Learned estimates of DFT results for materials that may not exist

Formula; Space group; System; Theory; Remark; Result
Sr5LaAlHf3Ge2O18; C2; -; ML-r²SCAN; -; effective mass of a hole (m*_h) 2.69 m₀
BiGaGe2; #166; -; ML-r2SCAN+D4; -; G 29.7 GPa
monolayer HfSe2 on TiN(100); -; -; ML-r2SCAN+rVV10; -; W_ad (unrelaxed) 0.90 J m-2
FrMoF5; C2/c; -; ML-HSE; -; estimated bandgap energy 2.44 eV
Ga4Pd5Y2; #69; (010) slab; ML-r²SCAN; -; WF 3.97 eV
BaBeGe4SeSrTe6; #2; -; ML-HSE; -; estimated bandgap energy 1.51 eV
Sb(0001) in contact with lithiophosphate-type Li3PO4(110); -; -; ML-r2SCAN+rVV10; this method failed a lab check; interface separation energy 0.21 J m-2
ordered Ba0.5Sr0.5Pt; #187; -; ML-r²SCAN; -; G 21.7 GPa